Al₃V₄Fe₈Pt₃ in P4/nbm by ML-r²SCAN → volume 13.1 Å³/atom
W₄Ga₈Ni₃ in P1̄ by ML-r²SCAN → volume 14.1 Å³/atom